Ca4Cu2IrRuO10 (space group R3m) by ML-DFT (r2SCAN) => transverse sound speed 2.84 km/s
Pd2PtY (space group P4/mmm) by ML-DFT (r2SCAN) => interband ε2 (1 eV) 4.60